Surrogate-model predictions

The Ta_{Ga}-Sc_{Zn} associate in ZnGaInO₄ (space group #10) (compositionally ordered alloy) was studied in ML-estimated HSE06, where its binding energy of the complex (neutral defects, positive if bound) equals -0.45 eV.

The Y_{Ga}-Cu_{Ga} associate in GaAs was studied in ML-HSE06, where its binding energy of the complex (Cu_{Ga}⁻ + Y_{Ga}⁰ -> (Cu_{Ga}–Y_{Ga})⁻, positive if bound) equals 0.1 eV.